Estimated by a model fitted to DFT

When cubic TiRu(100) on orthorhombic V3B4(001) is calculated with ML-estimated r2SCAN+rVV10, the W_sep is 7.1 J/m^2.